Learned estimates of DFT results (not simulated directly):

GaSb/MgₓCd₁₋ₓS (x = 0.5) heterojunction, pseudomorphic on In₀.₅₆₂₅Al₀.₄₃₇₅As(001) by ML-HSE06 with spin–orbit coupling (remark: this method failed a lab check) => conduction band offset (Mg₀.₅Cd₀.₅S relative to GaSb) -0.3 eV
CaSiO₃ (P2₁/c), nickel dopant on an oxygen site, at the defect's most favorable μ limit by ML-r2SCAN with HSE06 band edges (remark: further charges may be stable) => midgap formation energy 3.0 eV
CaZn₅Ga₇ (Imm2) by ML-r²SCAN => bulk modulus K 69 GPa
Al2Ge2S7 (Pmn21), (110) surface, from the bulk band edges by ML-HSE06 => E_vac − E_VBM 7.2 eV
HfNb₂GaMo₆W₂ (P6̄) by ML-r²SCAN => free-carrier plasma frequency 4.0 eV
Y₂Ir₃Ga₅ (Ibam), Ga_Ir + Ir_Ga antisite pair, charge: 0 by ML-r²SCAN => defect formation energy E_form of a closely spaced antisite pair 1.2 eV
Ag₃NbSe₂S₂ (Cmm2), vanadium dopant on a niobium site by ML-r2SCAN+rVV10 with HSE06 band edges (remark: further charges may be stable) => transition level ε(0/−) measured from the VBM 1.6 eV
amorphous Mg92B8 oxynitride with 90% N by ML-r2SCAN with HSE06's shift (remark: a learned potential made the glass; this method failed a lab check) => estimated Tauc gap 2.6 eV
CsF (Fm-3m) by ML-r2SCAN0 => E_form -2.9 eV/atom
Sr₃BiSe₄ (C2/m), (001)-oriented surface by an ML model of the study of adsorption in HSE06 (starting from r2SCAN's structures) => HSE06-calculated hydrogen adsorption energy ΔE_H 0.2 eV
amorphous Al79C21 oxide by ML-r2SCAN+rVV10 (remark: a learned potential made the glass) => elastic modulus 140 GPa
amorphous Ge34As9Sb17Se40 by ML-r2SCAN+rVV10 (remark: a learned potential made the glass) => formation energy -0.1 eV/atom
YCuS₂ (P2₁/c), 300 K by ML-r²SCAN => k_L (no isotope scattering) 1.8 W m⁻¹ K⁻¹
Ba2Si2Cu4Te5 (I4/mmm) by ML-r²SCAN => E_form -0.6 eV/atom
amorphous Fe37Si33Zr22B8 oxynitride with 33% N by ML-r2SCAN with HSE06's shift (remark: a learned potential made the glass; this method failed a lab check) => estimated Tauc gap 3.6 eV
Bi₂O₂(TeO₃) (P1) by ML-HSE06 => estimated energy gap 3.2 eV